Estimates for ideal, clean interfaces

Compound & Theory & Remark & Result \\
\hline
I4/mmm MoSi2(101) on Fd-3m La2Hf2O7(110) & ML-predicted r2SCAN+rVV10 & this method failed a lab check: work of separation & separation work 0.97 J/m² \\
HfB₂(101̄1) (P6/mmm) on Ti₂O(0001) (P3̄m1) & ML-predicted r2SCAN+rVV10 & - & separation work 4.64 J/m² \\
P-3m1 Er2O2Se(0001) on Fm-3m PbSe(111) & ML-predicted r2SCAN+rVV10 & - & separation work 0.32 J/m² \\
NbB₂(101̄1) (P6/mmm) on Ti₂N(110) (P4₂/mnm) & ML-predicted r2SCAN+rVV10 & - & separation work 4.13 J/m² \\
Co₃O₄(110) (Fd3̄m) on SiGe(110) (F4̄3m) & ML-predicted r2SCAN+rVV10 & - & separation work 2.74 J/m² \\
PaIr₃(100) (Pm3̄m) on ZrN(100) (Fm3̄m) & ML-predicted r2SCAN+rVV10 & - & separation work 3.43 J/m² \\
Cr(110)/molybdenum disilicide-type WSi₂(110) & ML-predicted r2SCAN+rVV10 & this method has passed no lab check, and failed one on pairs that react & ideal work of separation (W_sep) 4.56 J/m² \\
Cr₃C₂(100) (Pnma) on KMgF₃(100) (Pm3̄m) & ML-predicted r2SCAN+rVV10 & this method failed a lab check: work of separation & separation work 0.98 J/m² \\
W₅Si₃(101) (I4/mcm) on PtF₄(010) (Fdd2) & ML-predicted r2SCAN+rVV10 & this method failed a lab check: work of separation & separation work 4.52 J/m² \\
Ni(110) (Fm3̄m) on NbC(100) (Fm3̄m) & ML-predicted r2SCAN+rVV10 & - & separation work 3.03 J/m² \\
Fm-3m Ir(100) on I4/m Nb5Te4(100) & ML-predicted r2SCAN+rVV10 & - & separation work 2.07 J/m² \\
Nb₂AlC(101̄0) (P6₃/mmc) on HoRh(110) (Pm3̄m) & ML-predicted r2SCAN+rVV10 & - & separation work 2.54 J/m² \\
Pmn21 Ag3PS4(100) on Immm Rb2PtS2(011) & ML-predicted r2SCAN+rVV10 & - & separation work 0.58 J/m² \\
P-3m1 La2O2S(01-11) on R-3m NaLuS2(10-14) & ML-predicted r2SCAN+rVV10 & - & separation work 1.21 J/m² \\
InSe(0001) (R3m) on SiO₂(110) (I4̄2d) & ML-predicted r2SCAN+rVV10 & - & separation work 0.59 J/m² \\
ZrN(100) (Fm3̄m) on ZnS(100) (F4̄3m) & ML-predicted r2SCAN+rVV10 & this method failed a lab check: work of separation & separation work 1.41 J/m² \\